ML-DFT (r2SCAN) gives the lanthanum oxide La₂O₃ (C2/m) an average linear thermal expansion coefficient at 300 K of 9.9 ppm/K. ML-r2SCAN+rVV10 with HSE06 band edges gives antisite Sn on the Ba sublattice (SnBa) in barium tin oxide Ba₂SnO₃ (P2₁/c) (in the growth that favours it most) (remark: further charges may be stable) a defect formation enthalpy with the Fermi energy at midgap of 1.15 eV. an ML model of the study of adsorption in HSE06+D4 (starting from r2SCAN's structures) predicts that the (10-11) surface of Tl2SrO2 (P63/mmc) has an E_ads of H₂O (HSE06+D4) of -0.75 eV. an ML model of the study of adsorption in HSE06+D4 (starting from r2SCAN's structures) predicts that the (100) surface of DyGaAl2O6 (P21/m) has an E_ads of OH (HSE06+D4) of 1.98 eV. ML-DFT (r2SCAN) predicts that the silver zinc gallium sulfide AgZn₂GaS₄ (I-42m) has a Tr(κ_L)/3 of the isotopically pure material at 300 K (BTE, r2SCAN functional) of 4.8 W m⁻¹ K⁻¹. ML-DFT (r2SCAN) gives the potassium dysprosium copper selenide K₂Dy₄Cu₄Se₉ (C2/m) an electron effective mass of 0.60 m0. ML-DFT (r2SCAN) gives ordered TaGe₁.₅Si₀.₅ (P3₁12) a bulk modulus B of 173 GPa. ML-HSE06 with spin–orbit coupling predicts that the In₀.₃₁₂₅Al₀.₆₈₇₅N/In₀.₀₆₂₅Al₀.₉₃₇₅N heterojunction on a (0001) Al₀.₆₂₅Ga₀.₃₇₅N substrate (remark: this method failed a lab check) has a conduction band offset of the second layer with respect to the first layer of 1.29 eV. ML-DFT (PBEsol) predicts that the yttrium ruthenium silicide Y₃Ru₄Si₁₂ (Cmce) has a room-temperature resistivity of 108 μΩ·cm. ML-DFT (r2SCAN) predicts that a neutral Y vacancy in YNiIn4 (Cmcm) (Y-rich) has a ΔE_f of 2.11 eV. ML-hybrid DFT (HSE06) predicts that ZnSi(CrO₄)₃ (P1) has an estimated band-gap energy of 3.51 eV. ML-DFT (r2SCAN) gives the potassium zirconium fluoride K₅Zr₂F₁₃ (C2/m) a bulk modulus B of 36.4 GPa. ML-DFT (r2SCAN) predicts that amorphous Zn46Sn31Sb23 oxide (remark: a learned potential made the glass) has a static k value of 14.6. ML-r2SCAN+rVV10 gives C₄H₁₆I₄Ti₂O₂Si (P2₁/c) an estimated band-gap energy of 1.76 eV. ML-DFT (r2SCAN) gives a (001)-oriented surface of calcium scandium vanadium oxide Ca₂Sc₂VO₂ (I4/mmm) a work function of 2.52 eV. ML-r2SCAN+rVV10 gives a single tungsten impurity atom in As (R-3m) a heat of solution with respect to the pure elemental solute of 2.35 eV. ML-r2SCAN+rVV10 with HSE06 band edges predicts that SrF₂(110) covered by Ni(111) has a Φ_Bn of 3.96 eV. ML-r2SCAN+rVV10 gives MnH2C6O4S (C2/c) an electron effective mass of 6.9 m0. ML-DFT (r2SCAN) gives Y₂V₂SiC₃ (P6₃/mmc) a shear modulus of 104 GPa. ML-DFT (r2SCAN) predicts that a (10-10)-oriented surface of V₄Al₂CO (P-3m1) has a work function of 4.04 eV. ML-r2SCAN+rVV10 gives a-Ga–Ge–As–Te (24 at.% Ga, 18 at.% Ge, 13 at.% As and 45 at.% Te) (remark: a learned potential made the glass) a ΔE_f of -0.12 eV per atom. ML-HSE06 with spin–orbit coupling predicts that the AlSb/InP heterojunction on a (001) GaAs substrate (remark: this method failed a lab check) has a conduction band offset of the second layer with respect to the first layer of -0.12 eV. ML-DFT (r2SCAN) predicts that Hf₅Ni intermetallic (P4/mmm) has a shear modulus of 51 GPa. ML-hybrid DFT (HSE06) predicts that amorphous silicon lanthanum aluminum oxide (La/(Si+La+Al) = 0.21, Al/(Si+La+Al) = 0.18) (remark: a learned potential made the glass) has an estimated band gap (tail states included) of 5.73 eV.